Output of a DFT surrogate for materials that may not exist (not first-principles results)

ML-DFT (r2SCAN) run on Zn₂Ru₅GeSi₂ (space group P4/mbm) finished: L* value = 70
ML-DFT (r2SCAN) run on SrLa₁₀Pt₂ (space group Fmmm) finished: ε_1 at 633 nm = -11